# Predictions of a model fitted to DFT for materials that may not exist (not simulated directly)

With ML-hybrid DFT (HSE06), we obtain for Ga3AlK5P3O16 [Pna21] an estimated band gap of 5.79 eV.
With ML-r²SCAN+rVV10 with HSE06 band edges, we obtain for wurtzite-stannite Cu2MgSiSe4(110) contacted by kagome CoSn(10-10) (remark: this method failed a lab check) an electron barrier of 1.12 eV.
Calculations on S2Ge [Fm-3m] with ML-hybrid DFT (HSE06) yield an electronic permittivity of 6.50.
Calculations on Pt2Sn4La6Ca3 [Pmm2] with ML-DFT (r2SCAN) yield a shear modulus of 26.2 GPa.
With ML-DFT (r2SCAN), we obtain for a TiC contact on Si(110), with Sc segregation an interface energy of 0.20 J/m².
Calculations on Cr2BiAcO6 [P21/m] with ML-r²SCAN+U yield an estimated band gap of 2.49 eV.
With ML-hybrid DFT (HSE06), we obtain for Mg2InO2(BO3) [Pbam] an estimated band gap of 4.86 eV.
With ML-DFT (r2SCAN), we obtain for AgPt4Pd5 [P4/mmm] an estimated band gap of 0.00 eV.